{"compound": "tetragonal TcNiSi2", "space_group": "P4/nmm, no. 129", "method": "ML-DFT (r2SCAN)", "E_form [eV atom⁻¹]": -0.47}
{"compound": "rhombohedral CrWF6", "space_group": "R-3m, no. 166", "method": "ML-r2SCAN+U", "G-modulus [GPa]": 26.7}
{"compound": "MgBr2(0001) [P-3m1] grown on GaSb(100) [F-43m]", "method": "ML-r2SCAN+rVV10", "remark": "this method failed a lab check", "W_sep [J m⁻²]": 0.20}
{"compound": "orthorhombic PdPtSi2", "space_group": "Pmn2_1, no. 31", "method": "ML-DFT (r2SCAN)", "G-modulus [GPa]": 76}
{"compound": "(0 1 0)-oriented monoclinic La2In2Ge3 surface", "space_group": "C2/m, no. 12", "method": "ML-DFT (r2SCAN)", "work function φ [eV]": 3.70}
{"compound": "C22H30O4S2Si2", "space_group": "P-1", "method": "ML-r2SCAN and r2SCAN+rVV10", "high-frequency dielectric constant": 2.85}
{"compound": "CrS2IO8", "space_group": "C2/m", "method": "ML-r2SCAN+U", "E_form [eV atom⁻¹]": -1.47}
{"compound": "Mn4V3Sn2O15", "space_group": "R3c", "method": "ML-r2SCAN+U", "estimated bandgap [eV]": 1.10}
{"compound": "amorphous iron-cobalt-zirconium (57 at.% Fe, 30 at.% Co and 13 at.% Zr)", "method": "ML-DFT (r2SCAN)", "remark": "a learned potential made the glass; the modulus is about 15% above a fully relaxed glass's", "tensile modulus [GPa]": 138}
{"compound": "stack with a mixed oxide of strontium (50%) and technetium (50%) between amorphous SiO2 and amorphous HfO2", "method": "ML-DFT (r2SCAN)", "remark": "a learned potential made the glass; this method failed a lab check; the HfO2 is largely crystalline", "ΔV_th [V]": -0.732}
{"compound": "monoclinic V15GeP64", "space_group": "C2, no. 5", "method": "ML-hybrid DFT (HSE06)", "estimated bandgap [eV]": 0.46}
{"compound": "rhombohedral VZr3S6", "space_group": "R-3, no. 148", "method": "ML-DFT (r2SCAN)", "plasma frequency [eV]": 2.20}
{"compound": "Li5AgF6", "space_group": "C2/m", "method": "ML-hybrid DFT (HSE06)", "estimated bandgap [eV]": 5.12}
{"compound": "monoclinic BaNdGaO4", "space_group": "P2_1/c, no. 14", "method": "ML-DFT (r2SCAN)", "remark": "without LO-TO splitting", "ω_max(Γ) [cm-1]": 727}
{"compound": "P4/ncc Sr3SiO5(110) on P42/mnm TiO2(110)", "method": "ML-r2SCAN+rVV10 with HSE06 band edges", "valence band step from TiO2 to Sr3SiO5 [eV]": 0.89}
{"compound": "tetragonal ordered Cd0.5Zn0.5S", "space_group": "P-4m2, no. 115", "system": "chlorine at the sulfur position (ClS)", "method": "an ML model of the study of a defect (r2SCAN, against HSE06's band edges, with one trapped carrier's self-interaction removed)", "remark": "further charges may be stable", "defect formation energy at mid-gap under the most favorable growth conditions [eV]": -0.01}
{"compound": "Ca4ScLa3O10", "space_group": "P21/c", "system": "(010) surface", "method": "ML-DFT (r2SCAN)", "ionization energy [eV]": 4.87}
{"compound": "Tb2Mg", "space_group": "I4/mmm", "system": "(112) surface", "method": "ML-r2SCAN+rVV10", "surface formation energy [J m⁻²]": 1.15}
{"compound": "(11-20)-oriented trigonal NaBaAsSe4 surface", "space_group": "P3m1, no. 156", "method": "ML-DFT (r2SCAN)", "ionization energy [eV]": 5.39}
{"compound": "Rb3Cu2ZnF9", "space_group": "C2", "method": "ML-r2SCAN+U", "G-modulus [GPa]": 26.2}
{"compound": "triclinic CsTaW6SbO24(NO2)", "space_group": "P1, no. 1", "system": "(1 1 2) surface", "method": "ML-DFT (r2SCAN)", "ionization energy [eV]": 7.89}
{"compound": "amorphous niobium-silicon-boron-phosphorus (24 at.% Nb, 24 at.% Si, 6 at.% B and 46 at.% P)", "method": "ML-DFT (r2SCAN)", "remark": "a learned potential made the glass", "density [g cm⁻³]": 4.71}
{"compound": "amorphous Mo65Hf26B9 oxide", "method": "ML-r2SCAN+rVV10", "remark": "a learned potential made the glass", "density [g cm⁻³]": 5.36}
{"compound": "tetragonal silver bromide", "space_group": "P4_2/ncm, no. 138", "system": "300 K", "method": "ML-r2SCAN+rVV10", "isotopically pure lattice thermal conductivity [W/mK]": 0.36}
{"compound": "monoclinic Cs2BaAs2O6", "space_group": "C2/m, no. 12", "method": "ML-hybrid DFT (HSE06)", "estimated bandgap [eV]": 5.04}
{"compound": "amorphous Ti30.2Bi3.7O66", "method": "ML-r2SCAN+rVV10", "remark": "a learned potential made the glass", "formation energy per atom [eV atom⁻¹]": -3.12}
{"compound": "La(0001) [P6_3/mmc] contact on Si3Ge(110) [P-4m2] [diamond structure (100)]", "method": "ML-r2SCAN+rVV10 with HSE06 band edges", "remark": "this method failed a lab check", "electron Schottky barrier [eV]": 0.35}
{"compound": "orthorhombic GeYCuTe3", "space_group": "Ama2, no. 40", "method": "ML-r2SCAN+rVV10", "hole effective mass [m_0]": 0.57}
{"compound": "HfSr gate on amorphous ZrO2", "method": "ML-DFT (r2SCAN)", "remark": "a learned potential made the glass; this method failed a lab check", "effective gate work function φ_m,eff [eV]": 3.56}
{"compound": "Tl(N2)(AsF6)", "space_group": "P21/c", "method": "ML-r2SCAN+rVV10", "estimated bandgap [eV]": 4.91}
{"compound": "InBr(010) [Cmcm] grown on KNdTe2(10-11) [R-3m]", "method": "ML-r2SCAN+rVV10", "remark": "this method failed a lab check", "W_sep [J m⁻²]": 0.37}
{"compound": "(1 1 3)-oriented tetragonal Sr2RuCuN surface", "space_group": "P4/mmm, no. 123", "method": "ML-DFT (r2SCAN)", "surface formation energy [J m⁻²]": 0.89}